Estimates from a network trained on simulations for real and hypothetical materials.

With ML-HSE06 + SOC, we obtain for the AlAs₁₋ₓPₓ (x = 0.0625)/InₓGa₁₋ₓP (x = 0.375) interface, coherently strained to (110)-oriented AlAs₀.₆₈₇₅Sb₀.₃₁₂₅ (remark: this method failed a lab check) an electron barrier from the first layer into the second of -0.3 eV.

With ML-HSE06 + SOC, we obtain for the InₓGa₁₋ₓN (x = 0.25)/InₓGa₁₋ₓN (x = 0.3125) interface, coherently strained to (0001)-oriented GaN (remark: this method failed a lab check) an electron barrier from the first layer into the second of -0.2 eV.

With ML-HSE06 + SOC, we obtain for the AlAs/In₀.₃₇₅Al₀.₅Ga₀.₁₂₅P₀.₉₃₇₅Sb₀.₀₆₂₅ interface, coherently strained to (110)-oriented GaAs (remark: this method failed a lab check) an electron barrier from the first layer into the second of 0.0 eV.

With ML-HSE06 + SOC, we obtain for the Si₁₋ₓGeₓ (x = 0.59375)/Si₁₋ₓSnₓ (x = 0.03125) interface, coherently strained to (001)-oriented Si₀.₇₅Ge₀.₂₅ (remark: this method failed a lab check) an electron barrier from the first layer into the second of -0.3 eV.

Calculations on the GaAs₁₋ₓSbₓ (x = 0.8125)/Hg₀.₀₆₂₅Zn₀.₁₂₅Cd₀.₈₁₂₅Se interface, coherently strained to (001)-oriented InP with ML-HSE06 + SOC (remark: this method failed a lab check) yield an electron barrier from the first layer into the second of -0.7 eV.

Calculations on the In₀.₇₅Ga₀.₂₅As₀.₂₅P₀.₇₅/InAs₁₋ₓPₓ (x = 0.875) interface, coherently strained to (001)-oriented InP with ML-HSE06 + SOC (remark: this method failed a lab check) yield an electron barrier from the first layer into the second of 0.0 eV.

With ML-HSE06 + SOC, we obtain for CdS0.875Te0.125/InP on GaAs(001) (remark: this method failed a lab check) an electron barrier from the first layer into the second of 0.3 eV.

Calculations on Cd0.375Mg0.625Se/In0.625Al0.375P on Hg0.0625Mg0.9375S(110) with ML-HSE06 + SOC (remark: this method failed a lab check) yield an electron barrier from the first layer into the second of 0.3 eV.

Calculations on the InAs₁₋ₓSbₓ (x = 0.125)/Al₀.₃₁₂₅Ga₀.₆₈₇₅As₀.₃₇₅Sb₀.₆₂₅ interface, coherently strained to (001)-oriented In₀.₇₅Ga₀.₂₅As with ML-HSE06 + SOC (remark: this method failed a lab check) yield an electron barrier from the first layer into the second of 0.9 eV.

With ML-HSE06 + SOC, we obtain for the Si₁₋ₓGeₓ (x = 0.21875)/Sn interface, coherently strained to (001)-oriented Si (remark: this method failed a lab check) an electron barrier from the first layer into the second of 0.1 eV.

With ML-HSE06 + SOC, we obtain for the Al₀.₆₈₇₅Ga₀.₃₁₂₅As₀.₅P₀.₅/GaAs interface, coherently strained to (001)-oriented AlAs₀.₇₅Sb₀.₂₅ (remark: this method failed a lab check) an electron barrier from the first layer into the second of -0.1 eV.

With ML-HSE06 + SOC, we obtain for the InₓGa₁₋ₓAs (x = 0.5625)/GaSb interface, coherently strained to (001)-oriented GaSb (remark: this method failed a lab check) an electron barrier from the first layer into the second of 0.8 eV.

Calculations on the HgₓZn₁₋ₓSe (x = 0.1875)/InₓAl₁₋ₓP (x = 0.75) interface, coherently strained to (001)-oriented GaAs with ML-HSE06 + SOC (remark: this method failed a lab check) yield an electron barrier from the first layer into the second of 0.5 eV.

Calculations on the GaAs₁₋ₓSbₓ (x = 0.625)/AlₓGa₁₋ₓSb (x = 0.875) interface, coherently strained to (001)-oriented In₀.₈₇₅Al₀.₁₂₅As with ML-HSE06 + SOC (remark: this method failed a lab check) yield an electron barrier from the first layer into the second of 0.6 eV.

With ML-HSE06 + SOC, we obtain for the In₀.₁₂₅Al₀.₁₂₅Ga₀.₇₅As₀.₁₂₅P₀.₈₇₅/In₀.₅₆₂₅Ga₀.₄₃₇₅As₀.₈₁₂₅P₀.₁₈₇₅ interface, coherently strained to (001)-oriented GaP₀.₄₃₇₅Sb₀.₅₆₂₅ (remark: this method failed a lab check) an electron barrier from the first layer into the second of -0.5 eV.

Calculations on the GaAs/In₀.₃₁₂₅Al₀.₆₈₇₅As₀.₂₅P₀.₇₅ interface, coherently strained to (001)-oriented In₀.₅₆₂₅Ga₀.₄₃₇₅P with ML-HSE06 + SOC (remark: this method failed a lab check) yield an electron barrier from the first layer into the second of 0.1 eV.

Calculations on the MgS₁₋ₓTeₓ (x = 0.125)/InₓAl₁₋ₓP (x = 0.875) interface, coherently strained to (110)-oriented InP with ML-HSE06 + SOC (remark: this method failed a lab check) yield an electron barrier from the first layer into the second of -0.6 eV.

With ML-HSE06 + SOC, we obtain for the Si₀.₈₁₂₅Ge₀.₁₅₆₂₅Sn₀.₀₃₁₂₅/Ge interface, coherently strained to (001)-oriented Si (remark: this method failed a lab check) an electron barrier from the first layer into the second of 0.4 eV.

Calculations on InP/In0.25Ga0.75P on AlP(110) with ML-HSE06 + SOC (remark: this method failed a lab check) yield an electron barrier from the first layer into the second of 0.6 eV.

With ML-HSE06 + SOC, we obtain for CdTe/Hg0.5625Mg0.4375Te on ZnTe(001) (remark: this method failed a lab check) an electron barrier from the first layer into the second of -0.3 eV.

With ML-HSE06 + SOC, we obtain for the CdS₀.₃₁₂₅Se₀.₆₂₅Te₀.₀₆₂₅/In₀.₃₁₂₅Al₀.₆₈₇₅As₀.₅P₀.₅ interface, coherently strained to (001)-oriented InP (remark: this method failed a lab check) an electron barrier from the first layer into the second of 0.8 eV.

Calculations on In0.375Ga0.625As0.3125P0.6875/AlAs on AlAs0.4375P0.5625(001) with ML-HSE06 + SOC (remark: this method failed a lab check) yield an electron barrier from the first layer into the second of -0.2 eV.

Calculations on the In₀.₅Al₀.₅As₀.₉₃₇₅Sb₀.₀₆₂₅/CdS interface, coherently strained to (001)-oriented InP with ML-HSE06 + SOC (remark: this method failed a lab check) yield an electron barrier from the first layer into the second of -0.5 eV.

With ML-HSE06 + SOC, we obtain for AlN/In0.0625Al0.1875Ga0.75N on GaN(0001) (remark: this method failed a lab check) an electron barrier from the first layer into the second of -1.4 eV.

With ML-HSE06 + SOC, we obtain for the ZnS₁₋ₓTeₓ (x = 0.6875)/In₀.₆₈₇₅Al₀.₃₁₂₅As₀.₄₃₇₅Sb₀.₅₆₂₅ interface, coherently strained to (110)-oriented GaAs₀.₅P₀.₅ (remark: this method failed a lab check) an electron barrier from the first layer into the second of -0.6 eV.

With ML-HSE06 + SOC, we obtain for the In₀.₄₃₇₅Ga₀.₅₆₂₅As₀.₁₂₅P₀.₈₇₅/Al₀.₀₆₂₅Ga₀.₉₃₇₅As₀.₇₅Sb₀.₂₅ interface, coherently strained to (001)-oriented GaAs (remark: this method failed a lab check) an electron barrier from the first layer into the second of 0.0 eV.

Calculations on the GaAs₁₋ₓSbₓ (x = 0.6875)/InₓAl₁₋ₓAs (x = 0.25) interface, coherently strained to (001)-oriented GaSb with ML-HSE06 + SOC (remark: this method failed a lab check) yield an electron barrier from the first layer into the second of 0.3 eV.

With ML-HSE06 + SOC, we obtain for the Al₀.₅Ga₀.₅As₀.₁₈₇₅Sb₀.₈₁₂₅/GaSb interface, coherently strained to (001)-oriented InP (remark: this method failed a lab check) an electron barrier from the first layer into the second of -0.1 eV.

With ML-HSE06 + SOC, we obtain for the InₓGa₁₋ₓAs (x = 0.1875)/Al₀.₁₂₅Ga₀.₈₇₅As₀.₈₇₅P₀.₁₂₅ interface, coherently strained to (001)-oriented InP (remark: this method failed a lab check) an electron barrier from the first layer into the second of 0.3 eV.

With ML-HSE06 + SOC, we obtain for the Al₀.₀₆₂₅Ga₀.₉₃₇₅As₀.₅₆₂₅Sb₀.₄₃₇₅/In₀.₉₃₇₅Al₀.₀₆₂₅As₀.₇₅P₀.₂₅ interface, coherently strained to (001)-oriented InP (remark: this method failed a lab check) an electron barrier from the first layer into the second of -0.4 eV.

Calculations on the Ge/Hg₀.₀₆₂₅Zn₀.₉₃₇₅S₀.₈₁₂₅Te₀.₁₈₇₅ interface, coherently strained to (110)-oriented GaAs with ML-HSE06 + SOC (remark: this method failed a lab check) yield an electron barrier from the first layer into the second of -0.1 eV.

Calculations on AlAs/Al0.5Ga0.5As on In0.25Al0.75As(001) with ML-HSE06 + SOC (remark: this method failed a lab check) yield an electron barrier from the first layer into the second of 0.2 eV.